Surrogate-model predictions

compound & functional & remark & work of separation [J/m^2] \\
\hline
Li(110) [Im$\bar{3}$m]/V$_{3}$Sn(110) [Pm$\bar{3}$n] & surrogate r²SCAN+rVV10 & - & 2.14 \\
Pt$_{2}$Si(101) [I4/mmm]/ZrSe$_{2}$(0001) [P$\bar{3}$m1] & surrogate r²SCAN+rVV10 & this method failed a lab check: work of separation & 0.73 \\
Pm-3m Ti3InN(110) on Pnnm FeSe2(010) & surrogate r²SCAN+rVV10 & this method failed a lab check: work of separation & 3.2 \\
Ce(111)/TiSi(001) (FeB type) interface & surrogate r²SCAN+rVV10 & this method has passed no lab check, and failed one on pairs that react & 2.69 \\
CuAl(001) [C2/m]/Sr$_{2}$ZnN$_{2}$(001) [I4/mmm] & surrogate r²SCAN+rVV10 & this method failed a lab check: work of separation & 1.64 \\
P21/m ZrTe3(001) on P6/mmm TiB2(0001) & surrogate r²SCAN+rVV10 & - & 2.75 \\
Mo$_{2}$C(010) [Pbcn]/YGe(010) [Cmcm] & surrogate r²SCAN+rVV10 & - & 3.13 \\
Rb$_{2}$O(111) [Fm$\bar{3}$m]/MoS$_{2}$(0001) [R3m] & surrogate r²SCAN+rVV10 & - & 0.41 \\
TaN(10$\bar{1}$0) [P$\bar{6}$2m]/V(110) [Im$\bar{3}$m] & surrogate r²SCAN+rVV10 & - & 5.25 \\
Si(111) [Fd$\bar{3}$m]/GaAs(111)A [F$\bar{4}$3m] & surrogate r²SCAN+rVV10 & - & 1.79 \\
Ag$_{2}$F(10$\bar{1}$0) [P$\bar{3}$m1]/Zr$_{3}$O(10$\bar{1}$1) [R$\bar{3}$c] & surrogate r²SCAN+rVV10 & - & 3.74 \\
Ni$_{2}$In$_{3}$(10$\bar{1}$0) [P$\bar{3}$m1]/NbRh$_{3}$(100) [Pm$\bar{3}$m] & surrogate r²SCAN+rVV10 & - & 3.78 \\
LaRh$_{2}$(111) [Fd$\bar{3}$m]/GaN(10$\bar{1}$0) [P6$_{3}$mc] & surrogate r²SCAN+rVV10 & this method failed a lab check: work of separation & 2.25 \\
Zr(0001)/Na$_{2}$O(111) (antifluorite type) interface & surrogate r²SCAN+rVV10 & this method failed a lab check: a work of adhesion's change between two substrates & 0.7 \\
TaN(100) [Fm$\bar{3}$m]/Ta$_{2}$C(10$\bar{1}$0) [P$\bar{3}$m1] & surrogate r²SCAN+rVV10 & - & 4.75 \\
Yb(111) [Fm$\bar{3}$m]/Sn(100) [I4$_{1}$/amd] & surrogate r²SCAN+rVV10 & - & 1.88 \\
RuAl(100) [Pm$\bar{3}$m]/ZrSi$_{2}$(001) [Cmcm] & surrogate r²SCAN+rVV10 & - & 6.14 \\
TiRe(100) [Pm$\bar{3}$m]/CaGeN$_{2}$(001) [I$\bar{4}$2d] & surrogate r²SCAN+rVV10 & this method failed a lab check: work of separation & 3.19 \\
SrF₂(111) (Fm3̄m) deposited on Cs₂PtCl₆(111) (Fm3̄m) & surrogate r²SCAN+rVV10 & - & 0.29 \\
V$_{6}$Si$_{5}$(010) [Ibam]/SrO(100) [Fm$\bar{3}$m] & surrogate r²SCAN+rVV10 & this method failed a lab check: work of separation & 1.25 \\
Ti$_{8}$C$_{5}$(01$\bar{1}$2) [R$\bar{3}$m]/ScAl$_{3}$(100) [Pm$\bar{3}$m] & surrogate r²SCAN+rVV10 & - & 2.44 \\
Pm-3m NiAl(111) on R3m InSe(0001) & surrogate r²SCAN+rVV10 & this method failed a lab check: work of separation & 1.3 \\
FePd(001) [P4/mmm]/CdF$_{2}$(111) [Fm$\bar{3}$m] & surrogate r²SCAN+rVV10 & this method failed a lab check: work of separation & 1.82 \\
R-3m RbLaO2(0001) on Cmcm CaPtO3(010) & surrogate r²SCAN+rVV10 & - & 1 \\
RuAl(110)/NbB(010) (CrB type) interface & surrogate r²SCAN+rVV10 & this method has passed no lab check, and failed one on pairs that react & 4.52 \\
NbGe$_{2}$(10$\bar{1}$0) [P6$_{2}$22]/Rh$_{2}$P(110) [Fm$\bar{3}$m] & surrogate r²SCAN+rVV10 & - & 3.01 \\
TiAl(101)/Si-terminated Mo$_{5}$Si$_{3}$(110) (W5Si3 type) interface & surrogate r²SCAN+rVV10 & this method has passed no lab check, and failed one on pairs that react & 3.41 \\
P63/mmc TiSe(10-10) on Pnma ZrGe(001) & surrogate r²SCAN+rVV10 & - & 1.25 \\
YOF(0001) [R$\bar{3}$m]/Ho$_{2}$O$_{2}$Se(0001) [P$\bar{3}$m1] & surrogate r²SCAN+rVV10 & - & 1.52 \\
Pd$_{4}$S(100) [P$\bar{4}$2$_{1}$c]/MgIn$_{2}$S$_{4}$(100) [Fd$\bar{3}$m] & surrogate r²SCAN+rVV10 & this method failed a lab check: work of separation & 1.86 \\
AuSn$_{4}$(001) [Ccce]/ScAl$_{3}$(111) [Pm$\bar{3}$m] & surrogate r²SCAN+rVV10 & - & 1.47 \\
MgCu$_{2}$(110) [Fd$\bar{3}$m]/InSe(0001) [R3m] & surrogate r²SCAN+rVV10 & this method failed a lab check: work of separation & 0.83 \\